# Approximate values from a learned model for possibly hypothetical materials

Compound & Functional & Remark & Work per unit area to separate the interface into two free surfaces [J m⁻²] \\
\hline
InGaAs$_2$(001) [zincblende (100)] grown on ZrN(100) & ML-r2SCAN+rVV10 & this method failed a lab check & 1.38 \\
PbTe(100) grown on ZnTa$_2$S$_6$(100) (P4$_2$/mnm) & ML-r2SCAN+rVV10 & this method failed a lab check & 0.31 \\
I-42d CuAlSe2(110) on F-43m BP(110) & ML-r2SCAN+rVV10 & this method failed a lab check & 1.11 \\
SnS$_2$(0001) grown on Mg$_3$BN$_3$(10$\bar{1}$0) & ML-r2SCAN+rVV10 & this method failed a lab check & 0.54 \\
monoclinic HfZrO$_4$(001) [ferroelectric hafnia (100)] grown on Bi$_2$SiO$_5$(100) & ML-r2SCAN+rVV10 & this method failed a lab check & 2.47 \\
Pmmn Ag3Sn(001) on Fm-3m Pt(100) & ML-r2SCAN+rVV10 & this method failed a lab check & 3.38 \\
Ge$_4$As$_2$Te$_7$(0001) grown on SnO$_2$(101) & ML-r2SCAN+rVV10 & this method failed a lab check & 0.48 \\
Cu(110) grown on Li$_3$PO$_4$(101) & ML-r2SCAN+rVV10 & this method failed a lab check & 0.69 \\